Machine-learning estimates, not calculations

Within ML-HSE06, a complex of Br substituting for O and a single H interstitial at nearest-neighbour separation in monoclinic HfO2 in P21/c (remark: shallow levels aren't counted) is found to have a transition level for 0/-2 relative to the VBM of 5.39 eV.